## Sr10Ca3Ga5Cu2 in P4mm
ML-DFT (r2SCAN) results
solar absorptance of an opaque sample: 39.5 %

## LaMg5Rh2 in I-4
ML-DFT (r2SCAN) results
ε″ (interband, 0.75 eV): 62